Approximate values from a learned model for possibly hypothetical materials.

trigonal ZrNbTlC (space group No. 164) | ML-DFT-r2SCAN | bulk modulus: 143 GPa
Sb(0001)/Zr-terminated SrZrO3(101) (orthorhombic perovskite type) interface | ML-r2SCAN+rVV10 with HSE06 band edges | Schottky barrier to the conduction band: 2.84 eV
rhombohedral Pt3Ag2 (space group No. 166) | ML-DFT-r2SCAN | plasma frequency: 6.73 eV
cubic Mg3P2, P-site Ge | ML-DFT-HSE06 (remark: further charges may be stable) | trap level Et − Ev (0/−): 1.02 eV
SiGe channel with an a-Al0.9Ho0.1O0.91N0.39 dielectric | ML-r2SCAN with hybrid band edges (remark: a learned potential made the glass; this method failed a lab check; 4f levels left out) | conduction band lineup (Al0.9Ho0.1O0.91N0.39 measured from SiGe): 1.72 eV
glassy Ti-Zr-O-N (cation ratio Ti:Zr = 88:12, N/(N+O) = 0.5) | ML-r2SCAN+rVV10 (remark: a learned potential made the glass) | modulus of elasticity: 160 GPa
crystalline VWC2–a-HfO2 interface | ML-DFT-r2SCAN (remark: a learned potential made the glass; this method failed a lab check) | effective metal work function: 4.39 eV
glassy In0.59Si0.35Sn0.06Ox | ML-r2SCAN+rVV10 (remark: a learned potential made the glass) | density: 5.28 g/cm3